Approximate values from a learned model for materials that may not exist

With ML-r²SCAN+rVV10 with HSE06 band edges, we obtain for Cmcm FeAl6(001) on C2221 Y3TaO7(110) (remark: this method failed a lab check) an n-type barrier height of 0.6 eV. Calculations on R-3m SrSn2As2(0001) on P63/mmc Sc2O2S(0001) with ML-r²SCAN+rVV10 with HSE06 band edges (remark: this method failed a lab check) yield an n-type barrier height of 1.0 eV. Calculations on P63/mmc Cd(10-11) on P-4m2 AlGaAs2(100) [zincblende (110)] with ML-r²SCAN+rVV10 with HSE06 band edges (remark: this method failed a lab check) yield an n-type barrier height of 1.1 eV. Calculations on Fm-3m Ir(111) on P-3m1 Hf2N2S(0001) with ML-r²SCAN+rVV10 with HSE06 band edges (remark: this method failed a lab check) yield an n-type barrier height of 0.4 eV.